Neural-network predictions for real and hypothetical materials (not calculations)

Calculations on NH4B11O16(OH)2 (C2/c) with ML-r2SCAN+rVV10 yield a valence-band hole effective mass of 11.8 m₀.